A fitted model's guesses for real and hypothetical materials (not simulated directly).

Within ML-r2SCAN+rVV10 shifted to the HSE06 gap, Cl3EuK (Cmcm) is found to have a direct absorption edge (α = 1 μm⁻¹) of 3.30 eV. Within ML-r2SCAN+rVV10 shifted to the HSE06 gap, Cl2H12Mn8N4Zn (P-1) is found to have a direct absorption edge (α = 1 μm⁻¹) of 2.50 eV. Within ML-r2SCAN+rVV10 shifted to the HSE06 gap, Br5Mo5S2Se3Te15 (P-1) is found to have a direct absorption edge (α = 1 μm⁻¹) of 1.58 eV. AlGaSe (Pca21) was studied in ML-r2SCAN shifted to the HSE06 gap, where its direct absorption edge (α = 1 μm⁻¹) equals 1.82 eV. C5H6B2O2Cr (P-1) was studied in ML-r2SCAN+rVV10 shifted to the HSE06 gap, where its direct absorption edge (α = 1 μm⁻¹) equals 3.98 eV. AgRbSe3Th (Cmcm) was studied in ML-r2SCAN+rVV10 shifted to the HSE06 gap, where its direct absorption edge (α = 1 μm⁻¹) equals 3.07 eV. Within ML-r2SCAN shifted to the HSE06 gap, CaHo2ZrN4 (I4mm) is found to have a direct absorption edge (α = 1 μm⁻¹) of 1.39 eV. Within ML-r2SCAN+rVV10 shifted to the HSE06 gap, Rb2Hg3Si2Se8 (C2) is found to have a direct absorption edge (α = 1 μm⁻¹) of 2.78 eV.